# ML estimates (not calculations)

With ML-r²SCAN, we obtain for BaRhCd in Pnma, No. 62 a resistivity at 300 K of 48 μΩ cm.